Estimated by a model fitted to DFT

ML-estimated r2SCAN+rVV10 predicts that AlF3(10-14) deposited on Ag2GeO3(001) has a work of separation of 1.55 J/m².

ML-estimated r2SCAN+rVV10 predicts that Sr(10-11) deposited on V(110) has a work of separation of 1.84 J/m².

ML-estimated r2SCAN+rVV10 gives Ba(110) deposited on TiB(210) (FeB structure) (remark: this method has passed no lab check, and failed one on pairs that react) a work of separation of 1.76 J/m².

ML-estimated r2SCAN+rVV10 predicts that β-W(100) deposited on cubic BN(100) (remark: this method failed a lab check: work of separation) has a work of separation of 4.39 J/m².

ML-estimated r2SCAN+rVV10 predicts that LaRh(010) deposited on cubic CdS(110) (remark: this method failed a lab check: work of separation) has a work of separation of 1.33 J/m².

ML-estimated r2SCAN+rVV10 predicts that Mo2GaC(0001) deposited on ilmenite-type CaSnO3(0001) (remark: this method failed a lab check: work of separation) has a work of separation of 1.8 J/m².

ML-estimated r2SCAN+rVV10 predicts that I4/mmm Sr2ZnN2(001) on R-3c NdAlO3(01-12) has a work of separation of 1.35 J/m².

ML-estimated r2SCAN+rVV10 gives LaZn5(0001) deposited on Ir3Si(101) a work of separation of 4.09 J/m².

ML-estimated r2SCAN+rVV10 predicts that Sb2Te(0001) deposited on cubic ZnS(111)A (remark: this method failed a lab check: work of separation) has a work of separation of 0.4 J/m².

ML-estimated r2SCAN+rVV10 gives BiTi8O7(010) deposited on NbRu(101) a work of separation of 3.01 J/m².

ML-estimated r2SCAN+rVV10 predicts that P63/mmc Zr3Al3C5(0001) on P63/mmc AlTi4N3(0001) has a work of separation of 3.85 J/m².

ML-estimated r2SCAN+rVV10 gives Nb(110) deposited on Ta3Al2C(110) a work of separation of 4 J/m².

ML-estimated r2SCAN+rVV10 predicts that Pnma LaInO3(100) on P63/mmc LaSeF(10-12) has a work of separation of 1.72 J/m².

ML-estimated r2SCAN+rVV10 gives LaCuOSe(100) deposited on RbTbS2(10-14) a work of separation of 1 J/m².

ML-estimated r2SCAN+rVV10 gives Pd(100) deposited on Cu2CdGeTe4(001) (remark: this method failed a lab check: work of separation) a work of separation of 2.32 J/m².

ML-estimated r2SCAN+rVV10 predicts that Ti3Al(0001) deposited on In6WO12(0001) (remark: this method failed a lab check: work of separation) has a work of separation of 3.63 J/m².